Estimates for ideal, clean interfaces

ML-estimated r²SCAN+rVV10 run on R-3m CuGaO2(01-12) on F-43m CdTe(110) finished: W_sep = 0.4 J/m2
ML-estimated r²SCAN+rVV10 run on ruthenium aluminide (110) on Ca-terminated calcium zirconate (010) (orthorhombic perovskite structure) (remark: this method failed a lab check: a work of adhesion's change between two substrates) finished: W_sep = 1.17 J/m2
ML-estimated r²SCAN+rVV10 run on La(111) on MoB2(10−14) (rhombohedral MoB2 structure) (remark: this method has passed no lab check, and failed one on pairs that react) finished: W_sep = 3.19 J/m2
ML-estimated r²SCAN+rVV10 run on LaRh(010) deposited on rhodium silicide (110) finished: W_sep = 2.49 J/m2
ML-estimated r²SCAN+rVV10 run on gadolinium antimonide (100) deposited on aluminum(100) finished: W_sep = 1.37 J/m2
ML-estimated r²SCAN+rVV10 run on LaCu2(10-11) deposited on AlGaAs2(100) [zincblende (110)] (remark: this method failed a lab check: work of separation) finished: W_sep = 1.55 J/m2
ML-estimated r²SCAN+rVV10 run on Ta4AlC3(0001) deposited on gallium phosphide (100) (remark: this method failed a lab check: work of separation) finished: W_sep = 3.28 J/m2
ML-estimated r²SCAN+rVV10 run on nickel disilicide (110) deposited on Zr2Se(100) finished: W_sep = 1.69 J/m2
ML-estimated r²SCAN+rVV10 run on Pt(001) on Ga2O3(100) (β-gallia structure) (remark: this method failed a lab check: a work of adhesion's change between two substrates) finished: W_sep = 0.93 J/m2
ML-estimated r²SCAN+rVV10 run on iron diarsenide (010) deposited on lanthanum hafnate (110) finished: W_sep = 0.49 J/m2
ML-estimated r²SCAN+rVV10 run on molybdenum monocarbide (10-10) deposited on Zn2PN3(100) (remark: this method failed a lab check: work of separation) finished: W_sep = 1.35 J/m2
ML-estimated r²SCAN+rVV10 run on thorium mononitride (111) deposited on cadmium telluride (111)A (remark: this method failed a lab check: work of separation) finished: W_sep = 1.63 J/m2